Estimates from a network trained on simulations for real and hypothetical materials (not first-principles results).

We ran ML-r2SCAN on cubic Sr2MoH6 in Fm-3m, no. 225 and found that its bulk modulus B is 44 GPa. We ran ML-HSE06 on a-As45Se14Si8Te33 (remark: a learned potential made the glass) and found that its estimated energy gap excluding band tails is 1.6 eV.